| compound | space group | case | functional | remark | result |
|---|---|---|---|---|---|
| Si6Ni13Al4 | Im-3m | - | ML-r2SCAN | - | ω_p 2.93 eV |
| C2/m AlNbO4(001)/Cmcm InVO4(011) interface | - | - | ML-r2SCAN+rVV10 | this method failed a lab check | separation work 1.00 J m⁻² |
| a-Ge0.16Te0.5Se0.34 | - | - | ML-r2SCAN+rVV10 | a learned potential made the glass | formation energy per atom -0.01 eV per atom |
| Cu2BaSb4 | Fddd | - | ML-r2SCAN | - | bulk modulus B 50.5 GPa |
| Al4Sc2Sr6O15 | R3 | - | ML-r2SCAN | - | electron band mass 0.51 m₀ |
| IrLaSiO | P4/nmm | - | ML-HSE06 | - | predicted E_gap 0.00 eV |
| Co2Zr3Sc2 | C2/m | - | ML-r2SCAN | without LO-TO splitting | top zone-centre optical mode 235 1/cm |
| In3PtSr2 | Cm | - | ML-PBEsol | - | bulk resistivity at room temperature 34.6 micro-ohm cm |
| Ba2Pd4Sn3 | Cmce | - | ML-r2SCAN | - | E_f -0.69 eV per atom |
| W3V5O20 | P-1 | migration of the O vacancy, ion charge: -2, path: the easiest | ML-HSE06 on a learned potential's paths | - | migration barrier 0.76 eV |
| AlxGa1−xAs (x = 0.9375)/GaP1−xSbx (x = 0.6875) interface on GaAs(110) | - | - | ML-HSE06 + SOC | this method failed a lab check | conduction band discontinuity ΔE_c (positive if higher in GaP0.3125Sb0.6875) -0.02 eV |
| PdNiSi(001) surface | P4/nmm | - | ML-RPBE | - | E_ads of CO (RPBE) -0.56 eV |
| Ag2MgSiTe4 | I-42m | (001) surface | ML-r2SCAN | - | surface energy per unit area 0.27 J m⁻² |
| a-Y0.8Hf0.12Ta0.08O1.64 | - | - | ML-r2SCAN with HSE06's shift | a learned potential made the glass; this method failed a lab check | predicted E_Tauc 5.19 eV |
| BiGaO3/KNbxSb1−xO3 (x = 0.5) interface on KTa0.25Sb0.75O3(001) | - | - | an ML model of a dielectric-dependent hybrid + SOC | this method failed a lab check | valence band discontinuity ΔE_v (positive if higher in BiGaO3) 1.17 eV |
| W2CuLa6O13Br5 | P-1 | - | ML-HSE06 | - | predicted E_gap 2.82 eV |